Q: What does ML-r²SCAN+rVV10 give for NbOAt2 (space group C2/m)?
A: The hole mass is 1.05 m_0.

Task: estimate the ML-r²SCAN+rVV10 result for amorphous aluminum-germanium-tellurium-selenium (42 at.% Al, 7 at.% Ge, 10 at.% Te and 41 at.% Se) (remark: a learned potential made the glass).
Answer: material density 4.01 g/cc

Task: estimate the ML-r2SCAN result for the (40-1) surface of SbCu2Sn2 (space group C2/m).
Answer: work function φ 4.39 eV

Task: estimate the ML-HSE06 + SOC result for the junction between GaP and Zn0.75Mg0.25Se0.3125Te0.6875 (substrate: Ge(110)) (remark: this method failed a lab check).
Answer: conduction band step from GaP to Zn0.75Mg0.25Se0.3125Te0.6875 0.18 eV

Q: What does ML-r2SCAN give for amorphous Hf19.6Sr10Nb6.1O64.3 (remark: a learned potential made the glass)?
A: The ε(0) is 17.0.

Task: estimate the ML-r2SCAN result for a (210)-oriented surface of cubic Ag2LaZn (space group Fm-3m).
Answer: work function φ 3.12 eV

Task: estimate the ML-r2SCAN result for tetragonal B8Ba4Cl3NaO18Sc2 (space group P4_2nm).
Answer: hole mass 2.37 m_0

Q: What does ML-r2SCAN give for monoclinic CoHfRbS3 (space group P2_1/m) (absolute temperature 300 K)?
A: The lattice thermal conductivity without isotope scattering is 2.41 W/m·K.